Be6Bi3Hf4In2 (P4/mmm) by ML-HSE06 -> predicted band-gap energy 0.00 eV
MgNa2O12Si5 clinopyroxene by ML-HSE06 -> predicted band-gap energy 7.01 eV
O14Se3SiY2 (P-1) by ML-HSE06 -> predicted band-gap energy 5.84 eV
LiNa2Np3S6 (C2/m) by ML-HSE06+D3 -> predicted band-gap energy 1.19 eV
B4NpO12Sc2 (P21/m) by ML-HSE06 -> predicted band-gap energy 3.29 eV
Na2Rh2NpS6 (C2/m) by ML-HSE06 -> predicted band-gap energy 2.11 eV
AlLuS3 (Ibca) by ML-HSE06 -> predicted band-gap energy 2.93 eV
FeNbWO6 (P42nm) by ML-HSE06 -> predicted band-gap energy 1.28 eV
LaO6Rh2Y (R3) by ML-G0W0 with spin-orbit coupling -> predicted band-gap energy 2.02 eV
N8Sc3Ti5 (P-6m2) by ML-HSE06 -> predicted band-gap energy 0.00 eV
Li4NaGeO6 (C2) by ML-HSE06 -> predicted band-gap energy 3.26 eV
Se2Ta3W (P4bm) by ML-HSE06 -> predicted band-gap energy 0.00 eV